ML-r²SCAN+rVV10 gives SnInSrOx glass (Sn:In:Sr = 50:26:24) (remark: a learned potential made the glass) a Young's modulus of 96 GPa.